Neural-network predictions.

Crystal; Symmetry; Case; Method; Remark; Result
BaLu2NiO5; Immm; (010) face; ML-r²SCAN+U; -; surface formation energy 1.12 J m⁻²
BaPb on amorphous Al2O3; -; -; ML-r2SCAN meta-GGA; a learned potential made the glass; work per unit area to separate the interface without relaxation 1.55 J m⁻²
Cd3Fe2O6; I4/mmm; neutral O vacancy, O-rich; ML-r²SCAN+U; -; E_form 2.93 eV
Ga; Fm-3m; dilute-limit Si incorporation; ML-r2SCAN meta-GGA; -; ΔH_sol (elemental solute reference) 0.77 eV